ML-r2SCAN+rVV10 with HSE06 band edges predicts that CaF2 (111) covered by TiAl (110) (remark: this method failed a lab check) has an electron barrier of 2.5 eV.
ML-r2SCAN meta-GGA predicts that non-crystalline Y0.41Si0.31La0.28O1.03N0.42 (remark: a learned potential made the glass) has a predicted gap with tail states of 3.1 eV.
ML-r2SCAN meta-GGA predicts that the lanthanum iridium oxide La6IrO12 [R-3] (remark: without LO-TO splitting) has a highest zone-center phonon of 663 cm⁻¹.
an ML model of a dielectric-dependent hybrid + SOC predicts that La0.5Bi0.5GaO3/SrHfO3 on BaTiO3(001) (remark: this method failed a lab check) has a hole barrier from the first layer into the second of 1.1 eV.